{"compound": "Cs14Na7Eu7MgF44", "space_group": "#1", "method": "ML-r2SCAN", "distance to the next conduction band [eV]": 0.3}
{"compound": "Rb2Se2", "space_group": "Pbam", "method": "ML-r²SCAN+rVV10", "distance to the next conduction band [eV]": 0.0}
{"compound": "Re3Se4Br", "space_group": "P21/c", "method": "ML-r2SCAN", "distance to the next conduction band [eV]": 0.0}
{"compound": "Ta3SbI4Br3", "space_group": "#156", "method": "ML-r²SCAN+rVV10", "distance to the next conduction band [eV]": 0.9}
{"compound": "C8H4Ga2S6", "space_group": "#14", "method": "ML-r²SCAN+rVV10", "distance to the next conduction band [eV]": 0.0}
{"compound": "KRb2Sn6Br15 (potassium rubidium tin bromide)", "space_group": "#5", "method": "ML-r²SCAN+rVV10", "distance to the next conduction band [eV]": 0.1}
{"compound": "V7SbO20", "space_group": "#1", "method": "ML-r²SCAN+rVV10", "distance to the next conduction band [eV]": 0.2}
{"compound": "Mn4Te12H9N2O2", "space_group": "#82", "method": "ML-r²SCAN+rVV10", "distance to the next conduction band [eV]": 0.1}